crystal  symmetry  theory  remark  result
a-La0.6Zr0.4O1.7/GaN stack  -  ML-r2SCAN with hybrid band edges  a learned potential made the glass; this method failed a lab check  conduction band offset (La0.6Zr0.4O1.7 minus GaN) 1.72 eV
ZnMnOsO4  Imma  ML-r2SCAN+U  -  estimated bandgap energy 0.27 eV
Ti2SrC  R-3m, No. 166  ML-r2SCAN meta-GGA  -  resistivity ρ at 300 K 28.6 micro-ohm cm
Y6RuPtAu2  Pmn21  ML-r2SCAN meta-GGA  -  plasma frequency 1.96 eV
C5H11Cl2NO2PtSe  P1  ML-r2SCAN+rVV10  -  valence-band hole effective mass 8.4 m₀
Tl2Ga4Se9  P4/m  ML-r2SCAN meta-GGA  -  electronic part of the relative permittivity (εel) 7.86
LiBe4P3  I4mm, No. 107  ML-r2SCAN meta-GGA  -  me* 0.34 m₀
amorphous Si23.2Sc6.9Ti3.6Al2.5O56.2N7.7  -  ML-r2SCAN meta-GGA  a learned potential made the glass  estimated energy gap including band tails 2.73 eV
KBaIrTaO6  F-43m, No. 216  ML-r2SCAN meta-GGA  -  formation energy from the elements -2.39 eV/atom
PdIn2SiSe6 (101) surface  I4_1/amd, No. 141  an ML model of the study of adsorption in HSE06 (starting from r2SCAN's structures)  -  chlorine adsorption energy calculated with the HSE06 hybrid functional -0.09 eV
tetragonal CuAlSe2(110)/cubic InSb(110) heterojunction  -  ML-r2SCAN+rVV10 with HSE06 band edges  -  VBM of CuAlSe2 relative to InSb -0.84 eV
strontium selenate  P4/nbm, No. 125  ML-r2SCAN meta-GGA  -  electronic part of the relative permittivity (εel) 2.91
Sr4Mn2TiSnO11  P42/mmc  ML-r2SCAN meta-GGA  -  shear modulus of elasticity 87 GPa
barium pyrophosphate  Pnma, No. 62  ML-HSE06 hybrid DFT  -  electronic part of the relative permittivity (εel) 2.63
C12H10Cl2N6S2Hg  C2/c, No. 15  ML-r2SCAN+rVV10  -  valence-band hole effective mass 6.1 m₀
α-Mg3Sb2(10-11) on top of hexagonal Cd(10-10), coincidence cell 2  -  ML-r2SCAN+rVV10  this method failed a lab check  interfacial work of separation 0.77 J/m²